Machine-learning estimates, not calculations

Crystal & Functional & Remark & W$_{sep}$ [J/m^2] \\
\hline
Os(0001)/PtSi(011) interface & ML-r²SCAN+rVV10 & this method has passed no lab check, and failed one on pairs that react & 3.67 \\
rhombohedral CaPdF$_6$(11-20)/trigonal CaMg$_2$As$_2$(0001) interface & ML-r²SCAN+rVV10 & - & 2.64 \\
Fd-3m MgCu2(100) on P42/mnm MnF2(100) & ML-r²SCAN+rVV10 & this method failed a lab check: work of separation & 1.49 \\
tetragonal NbPd$_3$(112)/NiAs-type RhTe(10-10) interface & ML-r²SCAN+rVV10 & - & 2.23 \\
hexagonal LaGa$_2$(10-12)/cubic BaO(100) interface & ML-r²SCAN+rVV10 & this method failed a lab check: work of separation & 1.03 \\
tetragonal HfSiS(001)/hexagonal Nb$_2$AlC(0001) interface & ML-r²SCAN+rVV10 & - & 2.69 \\
hcp Tl(0001)/zircon-type GdVO$_4$(110) interface & ML-r²SCAN+rVV10 & this method failed a lab check: work of separation & 0.5 \\
Pnma BaCl2(100) on P213 RuSi(100) & ML-r²SCAN+rVV10 & - & 0.88 \\
orthorhombic Cu$_2$SnTe$_3$(121)/orthorhombic ScAlN$_2$(100) [wurtzite (11-20)] interface & ML-r²SCAN+rVV10 & this method failed a lab check: work of separation & 1.15 \\
fcc Ni(111)/β-Mo$_2$N(100) interface & ML-r²SCAN+rVV10 & - & 3.79 \\
hexagonal Ti$_2$AlC(0001)/cubic VH$_2$(110) interface & ML-r²SCAN+rVV10 & - & 3.77 \\
P42/mnm RuO2(100) on Fm-3m LuS(100) & ML-r²SCAN+rVV10 & - & 3.54 \\
tetragonal CuAu(110)/cubic La(111) interface & ML-r²SCAN+rVV10 & - & 2.83 \\
fcc Au(110)/monoclinic TiO(001) interface & ML-r²SCAN+rVV10 & - & 2.57 \\
cubic Co$_2$MnGa(100)/emplectite BiCuS$_2$(001) interface & ML-r²SCAN+rVV10 & this method failed a lab check: work of separation & 2.05 \\
cubic CdTe(111)B/α-Mg$_3$Sb$_2$(10-11) interface & ML-r²SCAN+rVV10 & - & 0.79 \\
hexagonal Ti$_2$InN(10-10)/orthorhombic Na$_2$PtO$_2$(001) interface & ML-r²SCAN+rVV10 & this method failed a lab check: work of separation & 0.42 \\
P63/mmc InGaO3(0001) on P212121 BaGeO3(001) & ML-r²SCAN+rVV10 & - & 1.22 \\
rhombohedral Sb$_2$Te$_2$Se(0001)/tetragonal BaCu$_2$O$_2$(100) interface & ML-r²SCAN+rVV10 & - & 0.57 \\
monoclinic CuAl(001)/rock-salt NiO(100) interface & ML-r²SCAN+rVV10 & this method failed a lab check: work of separation & 1.82 \\
tetragonal Hf$_2$Si(101)/tetragonal Fe$_2$B(101) interface & ML-r²SCAN+rVV10 & - & 3.86 \\
orthorhombic Nb$_3$B$_4$(101)/cubic VN(100) interface & ML-r²SCAN+rVV10 & - & 2.67 \\
P-4m2 Ga2AsP(001) [zincblende (100)] on F-43m ZnSe(110) & ML-r²SCAN+rVV10 & - & 0.67 \\
hexagonal Zr(10-10)/orthorhombic BaPd(010) interface & ML-r²SCAN+rVV10 & - & 1.77 \\